| Formula | Method | Remark | Electron barrier height [eV] |
|---|---|---|---|
| NbB2/α-Ga2O3 (0001) metal-semiconductor junction | ML-r2SCAN with HSE06 band edges | this method failed a lab check | 0.55 |